Approximate values from a learned model for known or invented materials (not simulated directly).

Within ML-DFT-r2SCAN, a neutral indium vacancy (V_In) in Y2ZrAl2In3Pt13 (Cmce) (in the indium-rich limit) is found to have a formation energy of 2.22 eV.
A neutral tellurium vacancy (V_Te) in Mg7Be2As2Te6 (P-4m2) (in the tellurium-rich limit) was studied in ML-r2SCAN+rVV10, where its formation energy equals 3.99 eV.